rhombohedral BMoPt3Rh [R-3m] | ML-r2SCAN | formation energy -0.21 eV/atom
triclinic Mo2Zn2RbCsF12 [P-1] | ML-r²SCAN+U | bulk elastic modulus 39.3 GPa
monoclinic MgMo2O7 (magnesium dimolybdate) [P2_1/c], interstitial Cu atom (Cu(i)) | an ML model of the study of a defect (r²SCAN, against HSE06's band edges) (remark: further charges may be stable) | defect formation energy E_f (EF at midgap, most favorable chemical potentials) 0.56 eV
rhombohedral Cr2HgBaO8 [R-3] | ML-r2SCAN | estimated E_gap 2.51 eV
monoclinic LuTaO4 (lutetium tantalate) [P2/c], Zr-on-Lu substitution (Zr(Lu)), in the growth that favours it most | ML-r²SCAN with HSE06 band edges (remark: further charges may be stable) | defect formation energy at mid-gap -1.25 eV
Ni4Al6O12Te [I-43m], Al and Ni on each other's sites, charge: 0 | ML-r2SCAN | ΔE for site exchange of a nearby atom pair 1.75 eV
melt-quenched amorphous Ge0.08As0.52Se0.37S0.03 | ML-HSE06 (remark: a learned potential made the glass) | estimated band gap Eg excluding band-tail states 2.00 eV
orthorhombic Pt10LaSr [Pmmm], La–Pt antisite pair, charge: 0 | ML-r2SCAN | ΔE for site exchange of a nearby atom pair 4.31 eV
orthorhombic SnTiZn2N4 [Pmn2_1] | ML-r2SCAN | formation energy -0.57 eV/atom
BGO (bismuth germanate), Bi–Ge antisite pair, charge: 0 | ML-r2SCAN | ΔE for site exchange of a nearby atom pair 2.57 eV
melt-quenched amorphous Ge0.44Se0.09S0.47 | an ML model of a learned potential | mass per unit volume 3.54 g/cm3
Ca3Ga2Si3O12 [Ia-3d], neutral Ca vacancy, Ca-rich | ML-r2SCAN | E_form 10.93 eV